Approximate values from a learned model for materials that may not exist:

BeGeTe7Br3Cl3 [P-1] by ML-r²SCAN+rVV10 -> electron effective mass 0.83 m_e